strontium yttrate (space group #11) / ML-hybrid DFT (HSE06) / predicted electronic band gap: 5.18 eV